Estimates for ideal, clean interfaces

ML-predicted r2SCAN+rVV10 run on Pnma GeSe(100) on R-3m YOF(0001) finished: separation work = 0.33 J/m²
ML-predicted r2SCAN+rVV10 run on tetragonal YSi2(001) on top of tetragonal TaP(103) finished: separation work = 1.87 J/m²
ML-predicted r2SCAN+rVV10 run on cubic ScB12(110) on top of chalcopyrite-type ZnSnSb2(110) (remark: this method failed a lab check: work of separation) finished: separation work = 1.92 J/m²
ML-predicted r2SCAN+rVV10 run on cubic Ir(110) on top of orthorhombic ZrTe5(010) finished: separation work = 2.05 J/m²
ML-predicted r2SCAN+rVV10 run on orthorhombic FeAl3Si2(100) on top of rhombohedral RbSmS2(10-14) (remark: this method failed a lab check: work of separation) finished: separation work = 0.79 J/m²
ML-predicted r2SCAN+rVV10 run on cubic PdCu3(100) on top of tetragonal Mo2B(211) finished: separation work = 3.86 J/m²
ML-predicted r2SCAN+rVV10 run on cubic BaMoO3(111) on top of hexagonal MoS2(0001) (remark: this method failed a lab check: work of separation) finished: separation work = 2.25 J/m²
ML-predicted r2SCAN+rVV10 run on delafossite PtCoO2(01-12) on top of zircon-type TbAsO4(100) (remark: this method failed a lab check: work of separation) finished: separation work = 1.23 J/m²